Predictions of a model fitted to DFT for possibly hypothetical materials (not first-principles results).

Al2 In3 Si1 V2 (space group P6<sub>3</sub>/mcm, hexagonal), (0001)-oriented surface
functional: ML-DFT-r2SCAN
electron work function: 4.17 eV

Ga1 La2 Pd4 Sb3 (space group P-4m2, tetragonal), (112)-oriented surface
functional: ML-DFT-r2SCAN
electron work function: 3.95 eV

Sr3ZrCu4P3O19 (space group Imm2), (100) surface
functional: ML-DFT-r2SCAN
electron work function: 6.39 eV

Mg1 Pd6 Ti1 (space group P4/mmm, tetragonal), (100)-oriented surface
functional: ML-DFT-r2SCAN
electron work function: 4.53 eV

Ag2 Cr3 Ni1 Se8 (space group R-3m, rhombohedral), (10-14)-oriented surface
functional: ML-DFT-r2SCAN
electron work function: 5.43 eV

Al3 Ce10 I2 Se1 (space group P-62m, hexagonal), (10-12)-oriented surface
functional: ML-DFT-r2SCAN
electron work function: 2.95 eV

Sc2MgSi2 (space group P4/mbm), (201) surface
functional: ML-DFT-r2SCAN
electron work function: 4.04 eV

Mn5AlSn2 (space group I4/mcm), (110) surface
functional: ML-DFT-r2SCAN
electron work function: 4.42 eV